Estimated by a model fitted to DFT

ML-predicted r2SCAN+rVV10 gives an aluminum diboride (10-11)/molybdenum diselenide (0001) junction (remark: this method failed a lab check: work of separation) a W_sep of 0.4 J m⁻².

ML-predicted r2SCAN+rVV10 gives a calcium(110)/magnesium orthogermanate (110) junction (remark: this method failed a lab check: work of separation) a W_sep of 2.92 J m⁻².

ML-predicted r2SCAN+rVV10 gives a hexagonal cobalt(10-11)/zirconium silicon selenide (001) junction a W_sep of 1.44 J m⁻².

ML-predicted r2SCAN+rVV10 predicts that a ruthenium aluminide (111)/Ni3Ge(111) junction has a W_sep of 3.89 J m⁻².

ML-predicted r2SCAN+rVV10 predicts that Pm-3m AuZn(110) on C2/m SrBi2O4(100) (remark: this method failed a lab check: work of separation) has a W_sep of 0.72 J m⁻².

ML-predicted r2SCAN+rVV10 predicts that Pnma PdGe(101) on Fm-3m CsF(110) (remark: this method failed a lab check: work of separation) has a W_sep of 0.39 J m⁻².

ML-predicted r2SCAN+rVV10 predicts that Fm-3m HfN(100) on Cc BiScO3(010) (remark: this method failed a lab check: work of separation) has a W_sep of 2.99 J m⁻².

ML-predicted r2SCAN+rVV10 gives a bismuth(01-12)/gadolinium niobate (110) junction (remark: this method failed a lab check: work of separation) a W_sep of 0.36 J m⁻².